Surrogate-model predictions

Calculations on Mo₂N (001) with an YZn (100) overlayer with ML-r2SCAN+rVV10 yield a work of separation of 2.92 J/m².

With ML-r2SCAN+rVV10, we obtain for LaInO₃ (001) with a Co₂FeAl (111) overlayer (remark: this method failed a lab check: work of separation) a work of separation of 2.21 J/m².

Calculations on MgAu (110) with a Pt (111) overlayer with ML-r2SCAN+rVV10 yield a work of separation of 3.1 J/m².

With ML-r2SCAN+rVV10, we obtain for Fd-3m LaRh2(100) on Pm-3m HoMg(110) a work of separation of 3 J/m².

With ML-r2SCAN+rVV10, we obtain for Pd₄Se (100) with a NiS (11-20) overlayer a work of separation of 2.18 J/m².

Calculations on CuAlS₂ (101) with a NiAs (10-11) overlayer with ML-r2SCAN+rVV10 (remark: this method failed a lab check: work of separation) yield a work of separation of 1.22 J/m².

With ML-r2SCAN+rVV10, we obtain for HfSiO₄ (110) with a ZrH₂ (101) overlayer (remark: this method failed a lab check: work of separation) a work of separation of 0.93 J/m².

With ML-r2SCAN+rVV10, we obtain for RuSi (110) with an AgSbF₆ (110) overlayer a work of separation of 1.16 J/m².